Formula & Symmetry & Theory & Remark & Result \\
\hline
tetragonal MgRu4O9 & P4/n & ML-r²SCAN+U & - & distance to the next conduction band of its spin 0.01 eV \\
Ag(111) on an IrSi(010) substrate & - & ML-r²SCAN+rVV10 & this method failed a lab check & contact angle 13 degrees \\
tetragonal Ca2Ir4As3P & P-4m2 & ML-r2SCAN & - & resistivity times mean free path along best axis 15.7 ×10⁻¹⁶ Ω m² \\
monoclinic Mg2Pd8Ga & C2/m & ML-r2SCAN & - & states at Fermi level 0.320 per eV per atom \\
tetragonal MgIn2Sn & P4/mmm & ML-r2SCAN & - & absorption of a small sphere in water (400 to 700 nm) 4.91 μm²/μm³ \\
orthorhombic Bi2SSeCl2 & Aem2 & ML-r²SCAN with spin–orbit coupling & - & conduction spin splitting coefficient α 0.8657 eV Å \\
monoclinic MgCoF5 & C2/c & ML-r²SCAN+U & - & hole density of states mass 14.6 m_e \\
trigonal Zn3ZrTi2N6 & P31m & ML-r²SCANh, of the electrons alone, at long wavelengths & - & refractive index 2.96 \\
monoclinic Hf3Co6Si7Ge & C2/m & ML-r2SCAN & - & interband ε2 (2 eV) 17.6 \\
orthorhombic Cd2OS & Cmc21 & ML-r2SCAN & - & zero point energy 37.8 meV/atom \\
Sr9Fe5CrO21 & Cm & ML-r²SCAN+U & - & states at Fermi level 0.075 per eV per atom \\
trigonal Mg4ZrNb3N8 & P-3m1 & ML-r2SCAN & - & mean sound speed 5.75 km/s \\
monoclinic LaBS2O2 & P21/c & ML-r²SCAN+U & - & volume 16.6 Å³ per atom \\
tetragonal LaNi12 & I4/mmm & ML-r2SCAN & - & absorption of a small sphere in water (700 to 1350 nm) 4.16 μm²/μm³ \\
tetragonal Rb2HfBr2Cl4 & I4/mmm & ML-r²SCAN+rVV10 & - & hole density of states mass 4.6 m_e \\
WS2(0001)/SnTe(100) interface & - & ML-r²SCAN+rVV10 with HSE06 band edges & - & conduction offset (film less substrate) 0.13 eV \\